Ga4SiO8 in C2/m, F on O's site by ML-r²SCAN with HSE06 band edges (remark: further charges may be stable) => acceptor level (-/0) below Ec 0.3 eV
InSbSe in Pm, No. 6, F_Se defect by ML-r²SCAN+rVV10 with HSE06 band edges (remark: further charges may be stable) => acceptor level (-/0) below Ec 0.5 eV
Ba2GaGeN in P2_1/m, No. 11, C_Ge defect by ML-r²SCAN+rVV10 with HSE06 band edges (remark: further charges may be stable) => acceptor level (-/0) below Ec 0.0 eV
yttrium niobate (YNbO4) in P2/c, No. 13, v_O defect by ML-DD-RSH-CAM (remark: further charges may be stable) => acceptor level (-/0) below Ec 0.9 eV
β-barium pentafluoroaluminate, Zr_Ba defect by ML-HSE (remark: further charges may be stable) => acceptor level (-/0) below Ec 0.9 eV
Ba2Al2S5 in C2/c, No. 15, N_S defect by ML-DD-RSH-CAM (remark: further charges may be stable) => acceptor level (-/0) below Ec 3.1 eV
zirconium disulfide (ZrS2) in R-3m, No. 166, As_S defect by ML-r²SCAN+rVV10 with HSE06 band edges (remark: further charges may be stable) => acceptor level (-/0) below Ec 0.9 eV
MgCdO2 in Cm, N on O's site by ML-HSE (remark: further charges may be stable) => acceptor level (-/0) below Ec 0.3 eV
Si4Te5Se3 in P2_1/c, No. 14, v_Se defect by ML-r²SCAN with HSE06 band edges (remark: further charges may be stable) => acceptor level (-/0) below Ec 0.2 eV
velikite (Cu2HgSnS4), Ti_Hg defect by ML-r²SCAN with HSE06 band edges (remark: further charges may be stable) => acceptor level (-/0) below Ec 0.0 eV
Ag2Al2TeSe3 in C2, Br on Se's site by ML-r²SCAN+rVV10 with HSE06 band edges (remark: further charges may be stable) => acceptor level (-/0) below Ec 0.1 eV
Ba5Pt2O9 in P321, No. 150, H_i defect by ML-r²SCAN with HSE06 band edges (remark: further charges may be stable) => acceptor level (-/0) below Ec 1.5 eV